## Ti2Al12Tl3Ge2 (I4/mcm)
ML-r²SCAN results
mean linear thermal expansion at 300 K: 16.3 ppm/K

## Bi2PN (P1, no. 1)
ML-r2SCAN, quasi-harmonic to first order results
mean linear thermal expansion at 300 K by r2SCAN: 11.7 10⁻⁶/K

## Cd2Hf3S8 (P4332)
ML-r2SCAN+rVV10, quasi-harmonic to first order results
mean linear thermal expansion at 300 K by r2SCAN: 6.3 10⁻⁶/K

## Cr (Cmce, no. 64)
ML-r²SCAN results
mean linear thermal expansion at 300 K: 11.2 ppm/K

## GaSbO4 (P2/c, no. 13)
ML-r2SCAN, quasi-harmonic to first order results
mean linear thermal expansion at 300 K by r2SCAN: 5.6 10⁻⁶/K

## ZnMg4N3 (P63/mmc)
ML-r2SCAN, quasi-harmonic to first order results
mean linear thermal expansion at 300 K by r2SCAN: 11.2 10⁻⁶/K

## La20Y10As6Pb12C3 (P-3m1, no. 164)
ML-r²SCAN results
mean linear thermal expansion at 300 K: 10.5 ppm/K

## YTi4N6 (Cmcm, no. 63)
ML-r2SCAN, quasi-harmonic to first order results
mean linear thermal expansion at 300 K by r2SCAN: 7.5 10⁻⁶/K

## PbO (Pcca, no. 54)
ML-r2SCAN, quasi-harmonic to first order results
mean linear thermal expansion at 300 K by r2SCAN: 18.5 10⁻⁶/K

## Ca2Ti3O8 (C2/m, no. 12)
ML-r2SCAN, quasi-harmonic to first order results
mean linear thermal expansion at 300 K by r2SCAN: 10.3 10⁻⁶/K

## Rb4Li5IrO18 (P4/mmm, no. 123)
ML-r2SCAN+U results
mean linear thermal expansion at 300 K: 31.2 ppm/K

## ScCu4Ni2Sn (P4/nmm, no. 129)
ML-r2SCAN, quasi-harmonic to first order results
mean linear thermal expansion at 300 K by r2SCAN: 15.4 10⁻⁶/K

## Na4V2O7 (C2/m, no. 12)
ML-r2SCAN, quasi-harmonic to first order results
mean linear thermal expansion at 300 K by r2SCAN: 21.3 10⁻⁶/K

## Ti2ZrGa3 (P-3m1, no. 164)
ML-r2SCAN, quasi-harmonic to first order results
mean linear thermal expansion at 300 K by r2SCAN: 10.6 10⁻⁶/K

## Ca4Ga6O13 (I-43m)
ML-r2SCAN, quasi-harmonic to first order results
mean linear thermal expansion at 300 K by r2SCAN: 1.7 10⁻⁶/K

## Ca3Mo2Al18 (Fd-3m)
ML-r²SCAN results
mean linear thermal expansion at 300 K: 12.3 ppm/K